These calculated values have been blurred a little, so none is exact.

For the pair binding energy (Mg<sub>Hf</sub><sup>2-</sup> + Li<sub>i</sub><sup>+</sup> ⇌ (Mg<sub>Hf</sub>-Li<sub>i</sub>)<sup>-</sup>, > 0 is attractive) of the Mg<sub>Hf</sub>–Li<sub>i</sub> center in monoclinic HfO<sub>2</sub>, approximate PBE0 yields about 1.26 eV.
[approximate HSE06 + spin-orbit coupling] The valence band offset of the first layer with respect to the second layer for In0.875Ga0.125As/AlSb on InAs(001) is about -0.25 eV.
In the case of the B<sub>Ga</sub>–N<sub>i</sub> center in GaN, the pair binding energy (n-type limit, E<sub>F</sub> = E<sub>c</sub>, > 0 is attractive) from approximate HSE06 is about 1.62 eV.
Turning to the C<sub>O</sub>–C<sub>O</sub> center in bixbyite In<sub>2</sub>O<sub>3</sub> (remark: a level of C_O–C_O may be missing), the approximate PBE0 (2+/4+) defect level above the top of the valence band amounts to 2.2 eV.
The entry for Se in place of P at the interface of In0.5Al0.5P on In0.5Ga0.5P(001) (0.78×10¹⁴ per cm²) records the approximate r2SCAN E<sub>seg</sub> (relative to bulk In<sub>0.5</sub>Ga<sub>0.5</sub>P) as 0.10 eV.
For the (0/+) defect level above the top of the valence band for the V<sub>O</sub>–H<sub>i</sub> center in cubic O<sub>3</sub>Sc<sub>2</sub> (Ia-3) (remark: the atom fills the vacancy), the approximate HSE06 value is about 5.6 eV.
Next is the fluorine–vacancy pair moving on the oxygen sublattice in tetragonal O<sub>2</sub>Sn (P4<sub>2</sub>/mnm, rutile, q=+3) (remark: The guest and the vacancy have formal charges of one sign, so they may repel, and be kept together only by the definition), where approximate r2SCAN puts the max. E<sub>TS</sub> over solute jumps at 0.70 eV.
For the Σ3(112) GB in Mo with interstitial O at site 1 in a 2× supercell, the approximate r²SCAN (VASP, on a learned potential's structure, cutoff ev: 450, mesh ang: 32, semicore: True) per-defect segregation energy is about -1.3 eV.
